A fitted model's guesses for real and hypothetical materials (not simulated directly)

formula & space group & system & theory & remark & result \\
\hline
hexagonal Ti2AlC(0001) on tetragonal ZrO2(100), lattice match 4 & - & - & ML-r²SCAN+rVV10 & this method failed a lab check & ideal work of separation (W_sep) 2.47 J m⁻² \\
α-Al(111) on tetragonal TaP(001), lattice match 3 & - & - & ML-r²SCAN+rVV10 & this method failed a lab check & ideal work of separation (W_sep) 4.01 J m⁻² \\
crystalline Zr3AlN4 electrode on HfSiO4, with 4.5 interfacial O atoms per nm² & - & - & ML-r2SCAN & a learned potential made the glass; this method failed a lab check & metal gate effective work function 4.31 eV \\
amorphous SiO2/HfO2 with a mixed-oxide dipole layer (75% Li, 25% Ca) & - & - & ML-r2SCAN & a learned potential made the glass; this method failed a lab check; the HfO2 is largely crystalline & V_th shift -0.852 V \\
Li4Hg2InVS8 & P2 & - & ML-r2SCAN & - & formation energy per atom -0.95 eV per atom \\
Cu2Al2SeS3 & C2 & F on S's site, in the growth that favours it most & ML-r²SCAN with HSE06 band edges & further charges may be stable & defect formation enthalpy with the Fermi energy at midgap 2.05 eV \\
amorphous hafnium yttrium titanium oxynitride (Hf0.44Y0.32Ti0.24O1.408N0.288) & - & - & ML-r2SCAN & a learned potential made the glass & static relative permittivity 22.5 \\
ordered GaSb0.75As0.25 & I-42m & - & ML-r²SCAN+rVV10 & - & isotope-pure κ_ph at T = 300 K, averaged over directions (BTE, r2SCAN) 23.1 W/(m·K) \\